According to ML-r2SCAN meta-GGA, As2 Pt3 Sr1 (P6/mmm) has a states at Fermi level of 0.7 per eV per atom. At the ML-r2SCAN + spin-orbit coupling level, CaBS2F (P4/nmm) shows a valence spin splitting coefficient α of 0.000 eV Å. According to ML-r2SCAN+rVV10, Ge2 Te5 Tl2 (Pmma) has a widest phonon gap of 33 cm-1. At the ML-r2SCAN meta-GGA level, Co2 Pd8 Rh1 (P-1) shows a states at Fermi level with spin-orbit coupling of 0.9 per eV per atom. At the ML-r2SCAN meta-GGA level, Ba1 H1 Rh1 Si1 (P4/nmm) shows an interband ε2 (0.5 eV) of 12. According to ML-r2SCAN shifted to the HSE06 gap, Ge2 O3 (Pnma) has a refractive index at 589 nm (along c) of 2.3. At the ML-r2SCAN meta-GGA level, Ba1 Pt1 Sc1 Sr2 (P4/mmm) shows a reflectance (dip in reflectance) of 42 %. At the ML-r2SCAN meta-GGA level, Sc14AlIn4S23 (R-3m) shows a resistivity times mean free path of 75 ×10⁻¹⁶ Ω m².